Within ML-DFT (r2SCAN), LaYAl2O6 in Pmc21, orthorhombic is found to have a conduction-band Fröhlich electron–phonon coupling constant of 2.91.
SrLi2SiTeSe2S in C2/c, monoclinic was studied in ML-r2SCAN+rVV10 and r2SCAN, where its conduction-band Fröhlich electron–phonon coupling constant equals 1.66.
LiCuGaAlS4 in P1, triclinic was studied in ML-r2SCAN+rVV10 and r2SCAN, where its conduction-band Fröhlich electron–phonon coupling constant equals 0.52.
Within ML-DFT (r2SCAN), Zr2Ag4TeSeO12 in R-3 is found to have a conduction-band Fröhlich electron–phonon coupling constant of 1.65.
TlNdTe2 in R-3m, rhombohedral was studied in ML-r2SCAN+rVV10 and r2SCAN, where its conduction-band Fröhlich electron–phonon coupling constant equals 1.57.
Within ML-r2SCAN+rVV10 and r2SCAN, FH in Cmcm, orthorhombic is found to have a conduction-band Fröhlich electron–phonon coupling constant of 3.47.
Within ML-DFT (r2SCAN), MgSnSiO5 in C2/c, monoclinic is found to have a conduction-band Fröhlich electron–phonon coupling constant of 2.40.
lithium stannate (Li2SnO3) in P3112, trigonal was studied in ML-DFT (r2SCAN), where its conduction-band Fröhlich electron–phonon coupling constant equals 2.05.
Y4N2Te2O in C2/m was studied in ML-DFT (r2SCAN), where its conduction-band Fröhlich electron–phonon coupling constant equals 1.57.
Within ML-DFT (r2SCAN), Ba2InF7 in P4/mbm, tetragonal is found to have a conduction-band Fröhlich electron–phonon coupling constant of 5.0.
strontium hexafluorophosphate (Sr(PF6)2) in P-4m2, tetragonal was studied in ML-r2SCAN+rVV10 and r2SCAN, where its conduction-band Fröhlich electron–phonon coupling constant equals 4.7.
BaHgSnZrO6 in P21, monoclinic was studied in ML-DFT (r2SCAN), where its conduction-band Fröhlich electron–phonon coupling constant equals 1.88.